Please note that all values here are machine-learned estimates of the indicated method's results, not actual calculations or measurements. Some random noise has been added.

The ML-HSE06 hybrid DFT data give the binding energy (positive if they attract) (between neutral defects) for a hafnium–gold defect pair (Hf_Ti–Au_i) in rutile TiO2 (P42/mnm) as 0.5 eV.
In ML-HSE06 hybrid DFT, the association energy for neutral defects (> 0 is attractive) associated with a defect pair of Br incorporated on the P sublattice and an interstitial Pd atom (Br_P–Pd_i) in zincblende gallium phosphide is 0.7 eV.
Based on ML-HSE06 hybrid DFT, the binding energy of the complex for neutral defects (> 0 is attractive) for Ni on B's site next to Si on B's site in BN (F-43m) is estimated at 1.23 eV.
Property: pairing energy (neutral pair from neutral constituents, positive = bound); system: the (V_Zr + Pd_i) complex in monoclinic ordered Hf0.5Zr0.5O2 (Pc, #7, an ordered alloy); ML-HSE06 hybrid DFT value: about 9.5 eV.
We report the ML-HSE06 hybrid DFT binding energy E_b (positive = bound) for neutral pair from neutral constituents for an O substitutional on As paired with a Te substitutional on As in cubic GaAs as 0.03 eV.
Next is interstitial Nb neighboring interstitial vanadium in CuAu-I ordered In0.5Ga0.5As (ordered alloy), where ML-HSE06 hybrid DFT puts the complex binding energy for neutral defects (> 0 is attractive) at 1.7 eV.
The value we adopt for the ML-HSE06 hybrid DFT complex binding energy for neutral defects (positive if bound) of the Li–Y complex (Li$_\text{i}$–Y$_\text{Hf}$) in monoclinic HfO$_2$ is 5.12 eV.
For an adsorbed Sc atom directly beside an adsorbed Na atom in MoS$_{2}$ monolayer, we find the ML-HSE06 hybrid DFT defect binding energy (pair and separate parts all uncharged, positive means bound) to be 1.3 eV.
The entry for an O–Na defect pair (O_Se–Na_i) in 2H-WSe2 records the ML-HSE06 hybrid DFT complex binding energy for neutral pair from neutral constituents (positive = bound) as 1.07 eV.
The value we adopt for the ML-HSE06 hybrid DFT binding energy (positive if they attract) (between neutral defects) of the complex formed by a Fe interstitial defect and a vanadium interstitial defect in c-boron nitride is about 2.6 eV.
ML-HSE06 hybrid DFT pair binding energy (positive if bound) for neutral defects for a Fe atom occupying a Zr lattice site next to Cr at an interstitial site (Fe_Zr–Cr_i) in monoclinic hafnium zirconate (Pc, ordered mixed crystal): about 7.2 eV.
